Machine-learning estimates, not calculations

{"compound": "HfO2", "space_group": "Pca21", "system": "migration of interstitial In, polar orthorhombic, charge +3", "method": "ML-predicted r2SCAN", "kinetic barrier to long-range diffusion [eV]": 2.15}
{"compound": "ZrO2", "system": "In in interstitial configuration in the +3 charge state, tetragonal", "method": "ML-r2SCAN", "diffusion barrier [eV]": 2.04}
{"compound": "SiC", "space_group": "P63mc", "system": "K migration by the vacancy mechanism, 4H, on Si's site, paired with a vacancy of Si, charge +1", "method": "surrogate r2SCAN", "migration barrier [eV]": 4.6}
{"compound": "diamond cubic Si", "space_group": "Fd-3m", "system": "interstitial Mn paired with an extra, interstitial Si atom", "method": "estimated HSE06", "charge-neutral pair binding energy [eV]": 2.36}